These calculated values have been blurred a little, so none is exact

1. polar orthorhombic HfO₂, diffusion of interstitial palladium, 2+ charge state: approximate r2SCAN meta-GGA migration barrier (along [0 0 1]) 2.27 eV